Estimates for ideal, clean interfaces

surrogate r²SCAN+rVV10 gives Fd-3m MgCu2(100) on Fm-3m Au(111) a W_sep of 2.77 J/m².
surrogate r²SCAN+rVV10 gives I-4 ZnIn2Se4(100) on P4/nmm CaHBr(001) a W_sep of 0.14 J/m².
surrogate r²SCAN+rVV10 gives the Ru (0001)/calcite-structured MgCO₃ (10−14) interface (remark: this method failed a lab check: a work of adhesion's change between two substrates) a W_sep of 0.7 J/m².
surrogate r²SCAN+rVV10 predicts that Ti₃Al (20-21)/Ta₃AlC₂ (0001) has a W_sep of 4.96 J/m².
surrogate r²SCAN+rVV10 predicts that V₃Sb (111)/SrZn₂P₂ (0001) (remark: this method failed a lab check: work of separation) has a W_sep of 2.9 J/m².
surrogate r²SCAN+rVV10 gives Mo (111)/TiW (111) [bcc (111)] a W_sep of 7.36 J/m².
surrogate r²SCAN+rVV10 gives GaAs (100)/PdP₂O₆ (010) a W_sep of 0.68 J/m².
surrogate r²SCAN+rVV10 predicts that NaTmS₂ (10-14)/AlInP₂ (001) [zincblende (100)] has a W_sep of 0.88 J/m².
surrogate r²SCAN+rVV10 predicts that Zr₃O (10-11)/cubic La (100) has a W_sep of 2.31 J/m².
surrogate r²SCAN+rVV10 gives TiGa₃ (101)/HoTl (111) a W_sep of 2.58 J/m².
surrogate r²SCAN+rVV10 predicts that TaC (100)/V₃S (100) has a W_sep of 2.88 J/m².
surrogate r²SCAN+rVV10 gives Fe₂B (001)/TbTe (100) a W_sep of 2.3 J/m².
surrogate r²SCAN+rVV10 predicts that V₃Si (110)/Ti₂GaN (10-11) has a W_sep of 3.6 J/m².
surrogate r²SCAN+rVV10 gives BeS (111)B/Hf₂N₂S (0001) a W_sep of 1.34 J/m².
surrogate r²SCAN+rVV10 predicts that PrMg (111)/TiSi₂ (001) [Fddd] has a W_sep of 2.35 J/m².
surrogate r²SCAN+rVV10 predicts that TiGa₃ (001)/Sb₂Te (0001) has a W_sep of 1.26 J/m².
surrogate r²SCAN+rVV10 gives WO₃ (001)/Rb₂TeCl₆ (100) a W_sep of 0.19 J/m².
surrogate r²SCAN+rVV10 gives NiGe (101)/Pt₂Ge₃ (001) a W_sep of 2.66 J/m².
surrogate r²SCAN+rVV10 gives CaHI (001)/Sb₂S₃ (100) a W_sep of 0.15 J/m².
surrogate r²SCAN+rVV10 predicts that Fd-3m YPt2(110) on Fm-3m InTe(110) has a W_sep of 1.77 J/m².
surrogate r²SCAN+rVV10 predicts that VIr₃ (111)/MoSi₂ (110) has a W_sep of 5.03 J/m².
surrogate r²SCAN+rVV10 gives the CuPd (110)/fluorite-structured CaF₂ (110) interface (remark: this method failed a lab check: a work of adhesion's change between two substrates) a W_sep of 0.69 J/m².
surrogate r²SCAN+rVV10 gives Cmcm LaRh(010) on F-43m BAs(110) (remark: this method failed a lab check: work of separation) a W_sep of 1.57 J/m².
surrogate r²SCAN+rVV10 predicts that YCu₅ (11-21)/RbPrSe₂ (10-14) (remark: this method failed a lab check: work of separation) has a W_sep of 1.12 J/m².